README: all listed values are machine-learned estimates of what the stated method would give and should not be cited as calculations or measurements. Some random noise has been added.

Within the estimated r2SCAN meta-GGA approximation, the dopant segregation energy (positive if the dopant prefers the semiconductor interior to every interface site) for the Mo_i defect at an interface site in the EuSi2/Si(001) stack (remark: an idealized interface) takes the value -3.7 eV.
Modelling a substitutional Re dopant adjacent to a substitutional Be dopant in diamond cubic silicon with estimated HSE06 hybrid DFT, one finds that the binding energy (neutral pair from neutral constituents, positive means attraction) is 0.7 eV.
The entry for an extra H atom between lattice sites at the junction of Cd and Si(111) (remark: an idealized interface) records the estimated r2SCAN meta-GGA segregation energy per atom (most stable interface position minus a position inside the semiconductor) as -1.09 eV.
Method: estimated r²SCAN+rVV10; property: relaxed work of separation (impurity left on the energetically preferred surface); structure: La2O3(0001) (A-type sesquioxide type) coated with Ir(111), with 7.5 atoms of F per square nanometre at the boundary (remark: this method failed a lab check: a work of adhesion's change between two substrates); value: 2.12 J/m².
Next is Ag(111)/Ti5Si3(10-10) (Mn5Si3 type) with N impurities at 1.3e15 cm⁻² between film and substrate (remark: not checked against measurements), where estimated r2SCAN meta-GGA puts the impurity-modified work of separation at 0.7 J/m².
With exchange and correlation described by estimated HSE06 hybrid DFT, the binding energy (positive if they attract) (between neutral defects) for a sulfur–silicon defect pair (S_i–Si_Ge) in rutile GeO2 is about 0.90 eV.
If estimated r2SCAN meta-GGA is used for the Mo_i defect at the interface that Si(001) forms with a-Al2O3 (remark: an idealized interface; a learned potential made the glass), the resulting bulk-to-interface transfer energy (dopant energy at the best interface site minus that in the semiconductor) is about -0.14 eV.
